Properties predicted by machine learning for known or invented materials (not calculations):

Lu on a-HfSiO4, interfacial oxygen 4.5 nm⁻²
functional: ML-r2SCAN
remark: a learned potential made the glass
work of separation W_sep without relaxation: 3.44 J m-2

Ru3Mo on amorphous HfO2
functional: ML-r2SCAN
remark: a learned potential made the glass
work of separation W_sep without relaxation: 2.21 J m-2

Co3Pt on a-HfO2, interfacial oxygen 4.5 nm⁻²
functional: ML-r2SCAN
remark: a learned potential made the glass
work of separation W_sep without relaxation: 2.55 J m-2

Fe3Ti on a-HfO2
functional: ML-r2SCAN
remark: a learned potential made the glass
work of separation W_sep without relaxation: 3.20 J m-2